ML-r²SCAN+rVV10 predicts that a (310)-oriented surface of pentatantalum trisilicide (Ta₅Si₃) in No. 140 has an E_vac − E_F of 4.27 eV.
ML-r2SCAN gives a (112)-oriented surface of B4 W3 in No. 115 an E_vac − E_F of 4.72 eV.